Properties predicted by machine learning for known or invented materials (not simulated directly).

* rhombohedral Ti8Ru13Ge7 [R3m]: ML-r2SCAN meta-GGA ε″ (interband, 0.5 eV) 4.8
* orthorhombic Hf4Zr6Ta3Pd27Ru4 [Pmm2]: ML-r2SCAN meta-GGA minimum plasma energy ħω_p 1.64 eV
* monoclinic Sr2BiTaO6 [P2_1/c]: ML-HSE06 hybrid DFT predicted SOC-corrected band gap 2.94 eV
* BaSnO3 (100)/InS (101) heterointerface: ML-r2SCAN+rVV10 with HSE06 band edges conduction band offset of BaSnO3 with respect to InS -1.30 eV
* tetragonal Y2Be3Si4 [P4_12_12]: ML-r2SCAN meta-GGA minimum plasma energy ħω_p 1.96 eV
* tetragonal Ca3MgAl [P4/nbm]: ML-r2SCAN meta-GGA ε″ (interband, 3 eV) 5.01
* orthorhombic DyTmSe3O9 [Pca2_1]: ML-r2SCAN shifted to the HSE06 gap Δn(589 nm) 0.068
* tetragonal Gd2Ni2In [P4/mbm]: ML-r2SCAN meta-GGA shear-wave speed cs 2.03 km s⁻¹
* monoclinic ZrGa2Al [C2/m]: ML-r2SCAN meta-GGA ε″ (interband, 3 eV) 24.1
* orthorhombic Sc2V [Cmcm]: ML-r2SCAN meta-GGA ε″ (interband, 2 eV) 19.2
* Sc2MgRh3Al4 [P-4m2]: ML-r2SCAN meta-GGA avg. Im ε_inter for λ from 800 to 2500 nm 42.5
* tetragonal ScZrO4 [I4_1md]: ML-r2SCAN+U in-plane (ab) hole effective mass 2.38 m0
* monoclinic Rb2NaTiBr6 [C2/m]: ML-r2SCAN+U+rVV10 shifted to the HSE06 gap nc(589 nm) 1.84
* Ag (111) on a Si2N2O (110) substrate: ML-r2SCAN+rVV10 separation between the metal and substrate slabs 2.02 Å
* Ba4BiAsI2 [P2/m]: ML-r2SCAN + spin-orbit coupling valence-band spin splitting 0.00 meV
* tetragonal SiGe3Bi4Sb3Te6 [I4/mcm], neutral V_Si, silicon-rich environment: ML-r2SCAN+rVV10 E_f (unrelaxed) 0.70 eV
* MgO (100) on top of BeO (11-20): ML-r2SCAN+rVV10 interfacial dipole shift -1.40 eV
* tetragonal Sc2Au4Sn3Ge [P-4m2]: ML-r2SCAN meta-GGA ε″ (interband, 1.25 eV) 33.9
* orthorhombic Na3ZnAlSi2O8 [P2_12_12]: ML-HSE06 hybrid DFT optical anisotropy Δn 0.007
* tetragonal Mg5Ru4Cu [P4/mmm]: ML-r2SCAN meta-GGA solar absorptivity of the opaque material 30.8 %
* CrGa2 [Immm]: ML-r2SCAN meta-GGA vibrational free energy F_vib at T = 1000 K -391 meV per atom
* triclinic C11H15N3O6S [P-1], absolute temperature 300 K: ML-r2SCAN meta-GGA phonon frequency below which 50% of the heat is carried 49.9 cm⁻¹
* Gd4RhCu [C2/c]: ML-r2SCAN meta-GGA C33 85 GPa
* orthorhombic Hf2SiN4 [Pnma]: ML-r2SCAN meta-GGA vibrational free energy F_vib at T = 600 K -16 meV per atom
* monoclinic NaBaBS3 [C2/m], absolute temperature 300 K: ML-r2SCAN+rVV10 median lifetime of heat-carrying phonons 3.59 ps
* Th3AsN3 [R-3]: ML-r2SCAN, of the electrons alone, at long wavelengths optical anisotropy Δn 0.072
* Ti2AlInAsN [Immm]: ML-r2SCAN meta-GGA unscreened free-carrier plasma energy ħω_p 2.72 eV
* cubic ScAg4Te [F-43m]: ML-r2SCAN meta-GGA C44 26.2 GPa
* K3(B12H12)Cl [R-3m]: ML-r2SCAN meta-GGA average sound velocity 3.10 km s⁻¹
* LiPtSn2 [P21/m]: ML-r2SCAN meta-GGA spin-orbit-corrected cohesive energy E_coh 3.69 eV per atom
* hexagonal Sr5Re3O15Br [P6_3cm]: ML-r2SCAN shifted to the HSE06 gap direct absorption coefficient at 589 nm 0.0 per μm
* monoclinic K2Li2CeO4 [C2/m]: ML-r2SCAN shifted to the HSE06 gap n(0) 1.79